According to ML-r2SCAN+rVV10, hexagonal Ti(10-10)/cubic RuGe(100) (remark: this method failed a lab check) has a work of separation of 4.8 J/m².
According to ML-DFT-r2SCAN, Li₁₆Ti₃Si₂N₁₂ (Cc) has an electronic permittivity by r2SCAN of 4.8.
At the ML-r2SCAN+rVV10 with HSE06 band edges level, Mo(110) in contact with InTaO₄(−111) shows an electron barrier of 1.6 eV.
According to ML-r2SCAN+rVV10, WI₂Br₃Cl₃ (Pccn) has an energy of formation of -0.6 eV/atom.
At the ML-DFT-r2SCAN level, La₃Ag₂Au (P4/mmm) shows a predicted band gap of 0.0 eV.
According to ML-r2SCAN+rVV10, P-6m2 MoP(10-11) on I-4 ZnAl2Te4(100) (remark: this method failed a lab check) has a work of separation of 1.2 J/m².
At the ML-r2SCAN with HSE06 band edges level, PtBi on Si(111), with segregated Hf (remark: this method failed a lab check) shows an electron barrier of 0.6 eV.
At the ML-r2SCAN with HSE06's shift level, a-Ge₁₇Te₃₉S₄₄ (remark: a learned potential made the glass; this method failed a lab check) shows a predicted Tauc gap of 1.0 eV.
At the ML-DFT-HSE06 level, Y₂VCr₃Si₃C₃ (Pmn2₁) shows a predicted band gap of 0.0 eV.
At the ML-r2SCAN+rVV10 level, Al(111) in contact with Hf-terminated SrHfO₃(101) (remark: this method failed a lab check) shows a work of separation of 1.2 J/m².
According to ML-DFT-r2SCAN, a-Si₀.₈₈Pb₀.₁₂O₀.₆₆₄N₀.₈₁₁ (remark: a learned potential made the glass) has a static dielectric constant of 8.
According to ML-DFT-r2SCAN, a-(SiO₂)₀.₇₅(Al₂O₃)₀.₁₆₃(Y₂O₃)₀.₀₈₈ (remark: a learned potential made the glass) has a static dielectric constant of 6.4.